Surrogate-model predictions

With ML-r2SCAN+rVV10, we obtain for rhombohedral LiPb (10-11) covered by orthorhombic Ni₂Ge (100) a work per unit area to separate the interface into two free surfaces of 1.8 J/m^2. With ML-r2SCAN+rVV10, we obtain for rutile-structured MgF₂ (110) with a Cd (0001) overlayer (remark: this method failed a lab check: a work of adhesion's change between two substrates) a reversible work per unit area to separate the interface into two free surfaces of 0.35 J/m^2. With ML-r2SCAN+rVV10, we obtain for orthorhombic Ag₂O₃ (010) covered by orthorhombic LiC (011) a work per unit area to separate the interface into two free surfaces of 1.92 J/m^2. With ML-r2SCAN+rVV10, we obtain for cubic LaRh₂ (100) covered by pyrite-type PdAs₂ (100) a work per unit area to separate the interface into two free surfaces of 2.77 J/m^2.